## MgCN2 (magnesium cyanamide) in R-3m, no. 166, P-for-N substitution (P_N)
ML-r2SCAN with HSE06 band edges results
remark: further charges may be stable
acceptor ionization energy (0/1-): 4.23 eV

## Ca2ZnSbP in P-6, no. 174, Li-for-Ca substitution (Li_Ca)
ML-HSE06 results
remark: further charges may be stable
acceptor ionization energy (0/1-): 0.01 eV

## Na2SiO2(OH)2·4H2O in P-1, no. 2, Al-for-Si substitution (Al_Si)
ML-r2SCAN+rVV10 with HSE06 band edges results
remark: further charges may be stable
acceptor ionization energy (0/1-): 2.26 eV

## La2Si2O7 (lanthanum disilicate) in C2/m, no. 12, N-for-O substitution (N_O)
ML-r2SCAN with HSE06 band edges results
remark: further charges may be stable
acceptor ionization energy (0/1-): 2.46 eV

## Ag3HfF7 in Cm, no. 8, S-for-F substitution (S_F)
ML-r2SCAN with HSE06 band edges results
remark: further charges may be stable
acceptor ionization energy (0/1-): 1.93 eV

## β-calcium tetraborate, Li-for-Ca substitution (Li_Ca)
ML-HSE06 results
remark: further charges may be stable
acceptor ionization energy (0/1-): 0.81 eV

## BeZnSi2P4 in I-4, no. 82, missing P atom (V_P)
ML-r2SCAN with HSE06 band edges results
remark: further charges may be stable
acceptor ionization energy (0/1-): 1.32 eV

## BaCa2(PO4)2 in P21/c, Li on Ca's site
ML-r2SCAN with HSE06 band edges results
remark: further charges may be stable
acceptor ionization energy (0/1-): 1.65 eV

## Al2SeS2 in Cc, S on Al's site
ML-HSE06 results
remark: further charges may be stable
acceptor ionization energy (0/1-): 1.20 eV

## K2BeSiS4 in P2/c, no. 13, missing Si atom (V_Si)
ML-r2SCAN with HSE06 band edges results
remark: further charges may be stable
acceptor ionization energy (0/1-): 2.30 eV

## Sr2Bi2O2Se3 in C2/m, N on O's site
ML-r2SCAN with HSE06 band edges results
remark: further charges may be stable
acceptor ionization energy (0/1-): 0.18 eV

## AlN in P63mc, C on Al's site
ML-HSE06 results
remark: further charges may be stable
acceptor ionization energy (0/1-): 4.13 eV